Estimates, from a fitted model

Columns: ML-estimated elastic constant C12 [gigapascals]; ML-estimated room-temperature thermal conductivity [W m⁻¹ K⁻¹]; ML-estimated heat of formation [eV/at.]
(ClH<sub>4</sub>)<sub>2</sub>Mg<sub>2</sub>(SO<sub>4</sub>)<sub>3</sub> = 24.9 1.62 -1.5
LuB6 = 30.6 42.4 -0.41
KTl3 = 19.8 20.9 -0.17
Sr<sub>2</sub>LiScCl<sub>2</sub>F<sub>6</sub> = 40.1 1.89 -3.7
Sc<sub>2</sub>SeO<sub>2</sub> = 93 7.0 -3.3
Rb4Au2S5 = 11.7 0.74 -0.9
P6/mmm ErSi1.503O0.167 = 59 11.4 -0.9
Rb<sub>2</sub>ErBeAgI<sub>8</sub> = 9.1 0.298 -1.3
Ce<sub>3</sub>Co<sub>4</sub>Ge<sub>13</sub> = 59 9.2 -0.49
Fe<sub>0.05</sub>Ni<sub>0.95</sub> = 150 107 -0.03
Y2Mg0.08Zn0.111Fe0.18Cu0.629O4 = 102 3.19 -3.1
YPd = 71 47.6 -0.9
La<sub>0.8</sub>Nd<sub>1.2</sub>C<sub>2.566</sub> = 68 4.45 -0.39
CeFO = 78 4.32 -4.1
Sn<sub>2</sub>SiO<sub>6</sub> = 157 30.5 -2.3
Te<sub>0.7</sub>Se<sub>0.3</sub> = 9.2 1.39 -0.03
Ti<sub>3</sub>Co = 100 7.2 -0.23
Ca<sub>3</sub>Ag<sub>5</sub>Te<sub>2</sub>Cl<sub>7</sub> = 31.6 0.51 -1.4
Nb0.48S0.52 = 116 27.8 -1.1
K2WCl6 = 12.3 1.23 -1.6
CoCuAs<sub>2</sub> = 86 16.9 -0.22
Ia-3d Mn<sub>2.43</sub>Fe<sub>0.47</sub>Ca<sub>0.12</sub>Al<sub>1.98</sub>Si<sub>2.94</sub>Ge<sub>0.06</sub>O<sub>12</sub> = 110 4.35 -2.9
HfN<sub>0.75</sub>Cl<sub>0.25</sub> = 117 22.8 -1.8
ordered Cs<sub>0.5</sub>Rb<sub>0.5</sub>Cl = 7.9 0.92 -2.3